Approximate values from a learned model for possibly hypothetical materials.

ML-HSE06 + SOC run on InP/Al0.9375Ga0.0625As on InP(110) (remark: this method failed a lab check) finished: conduction band offset (Al₀.₉₃₇₅Ga₀.₀₆₂₅As relative to InP) = 0.45 eV
ML-HSE06 + SOC run on ZnSe₁₋ₓTeₓ (x = 0.125)/In₀.₉₃₇₅Al₀.₀₆₂₅As₀.₈₇₅Sb₀.₁₂₅ heterostructure, strained to GaAs₀.₂₅P₀.₇₅ (001) (remark: this method failed a lab check) finished: conduction band offset (In₀.₉₃₇₅Al₀.₀₆₂₅As₀.₈₇₅Sb₀.₁₂₅ relative to ZnSe₀.₈₇₅Te₀.₁₂₅) = -0.83 eV
ML-HSE06 + SOC run on AlₓGa₁₋ₓAs (x = 0.0625)/Si heterostructure, strained to GaAs (110) (remark: this method failed a lab check) finished: conduction band offset (Si relative to Al₀.₀₆₂₅Ga₀.₉₃₇₅As) = -0.43 eV
ML-HSE06 + SOC run on In₀.₃₁₂₅Al₀.₃₁₂₅Ga₀.₃₇₅P/InₓAl₁₋ₓP (x = 0.625) heterostructure, strained to GaAs (110) (remark: this method failed a lab check) finished: conduction band offset (In₀.₆₂₅Al₀.₃₇₅P relative to In₀.₃₁₂₅Al₀.₃₁₂₅Ga₀.₃₇₅P) = -0.05 eV
ML-HSE06 + SOC run on In₀.₃₇₅Ga₀.₆₂₅As₀.₃₁₂₅Sb₀.₆₈₇₅/InP heterostructure, strained to InP (001) (remark: this method failed a lab check) finished: conduction band offset (InP relative to In₀.₃₇₅Ga₀.₆₂₅As₀.₃₁₂₅Sb₀.₆₈₇₅) = -0.12 eV
ML-HSE06 + SOC run on AlₓGa₁₋ₓAs (x = 0.5625)/InₓAl₁₋ₓAs (x = 0.25) heterostructure, strained to AlAs₀.₁₂₅P₀.₈₇₅ (110) (remark: this method failed a lab check) finished: conduction band offset (In₀.₂₅Al₀.₇₅As relative to Al₀.₅₆₂₅Ga₀.₄₃₇₅As) = -0.27 eV
ML-HSE06 + SOC run on GaAs₁₋ₓSbₓ (x = 0.4375)/AlₓGa₁₋ₓSb (x = 0.6875) heterostructure, strained to GaSb (001) (remark: this method failed a lab check) finished: conduction band offset (Al₀.₆₈₇₅Ga₀.₃₁₂₅Sb relative to GaAs₀.₅₆₂₅Sb₀.₄₃₇₅) = 0.97 eV
ML-HSE06 + SOC run on AlAs₁₋ₓSbₓ (x = 0.5)/AlSb heterostructure, strained to InP (001) (remark: this method failed a lab check) finished: conduction band offset (AlSb relative to AlAs₀.₅Sb₀.₅) = 0.00 eV
ML-HSE06 + SOC run on AlₓGa₁₋ₓN (x = 0.5)/Mg₀.₀₆₂₅Cd₀.₀₆₂₅Zn₀.₈₇₅O heterostructure, strained to AlN (0001) (remark: this method failed a lab check) finished: conduction band offset (Mg₀.₀₆₂₅Cd₀.₀₆₂₅Zn₀.₈₇₅O relative to Al₀.₅Ga₀.₅N) = -1.13 eV
ML-HSE06 + SOC run on GaAs0.75Sb0.25/In0.9375Ga0.0625P on InP(001) (remark: this method failed a lab check) finished: conduction band offset (In₀.₉₃₇₅Ga₀.₀₆₂₅P relative to GaAs₀.₇₅Sb₀.₂₅) = 0.05 eV
ML-HSE06 + SOC run on GaAs₁₋ₓPₓ (x = 0.875)/GaAs₁₋ₓPₓ (x = 0.6875) heterostructure, strained to GaAs (110) (remark: this method failed a lab check) finished: conduction band offset (GaAs₀.₃₁₂₅P₀.₆₈₇₅ relative to GaAs₀.₁₂₅P₀.₈₇₅) = 0.03 eV
ML-HSE06 + SOC run on HgSe/AlAs heterostructure, strained to GaSb (001) (remark: this method failed a lab check) finished: conduction band offset (AlAs relative to HgSe) = 1.24 eV